glassy Al0.63B0.19Zr0.18O0.73N0.573
functional: ML-r²SCAN
remark: a learned potential made the glass
static relative permittivity: 11.7

CsH5P2O6 in C2/c
functional: ML-r²SCAN+rVV10
bulk modulus B: 18.9 GPa

EuMg2I3Cl3 in Pnma
functional: ML-r²SCAN+rVV10
effective mass of electrons: 0.56 mₑ

PbAl4Te7 in P-3m1, (10-14) slab
functional: ML-r²SCAN+rVV10
γ_surf: 0.35 J/m^2

ordered Mg0.75Zn0.25O in R-3m, absolute temperature 300 K
functional: ML-r²SCAN
lattice thermal conductivity κ_pure of isotopically pure material: 14.4 W/mK

Sc3O in P-31c
functional: ML-r²SCAN
average linear thermal expansivity at T = 300 K: 10.0 ppm/K

Ba4CoNb3O12 in R-3m
functional: ML-r²SCAN
shear modulus: 74 GPa

NaPaO3 in Pm-3m, absolute temperature 300 K
functional: ML-r²SCAN+U
lattice thermal conductivity κ_pure of isotopically pure material: 4.4 W/mK

Sr3Zr2TiO9 in P-3m1
functional: ML-HSE
ε∞: 4.30

Cu4Co4Al in I4/mmm
functional: ML-r²SCAN
intraband plasma frequency: 5.62 eV

Ti3SnN2 in P63/mmc
functional: ML-r²SCAN
predicted band-gap energy: 0.00 eV

Sb2OS2 in P-1, W on Sb's site, in the growth that favours it most
functional: ML-r²SCAN+rVV10 with HSE06 band edges
remark: further charges may be stable
energy of defect formation with the Fermi level at the gap centre: 3.09 eV

Rb2AgIrCl6 in Fm-3m
functional: ML-r²SCAN+rVV10
predicted band-gap energy: 1.29 eV

CdIn4Bi2Se3S7 in R-3m, (01-12) slab
functional: ML-r²SCAN+D4
ionization energy: 5.80 eV

Sr2Ca2TiTe3Se6 in P-1
functional: ML-r²SCAN+rVV10
effective mass of electrons: 0.79 mₑ

CdGeP2 (cadmium germanium diphosphide) in I-42d, Zn replacing P (Zn_P), optimal growth conditions for forming the defect
functional: ML-r²SCAN with HSE06 band edges
remark: further charges may be stable
energy of defect formation with the Fermi level at the gap centre: 1.94 eV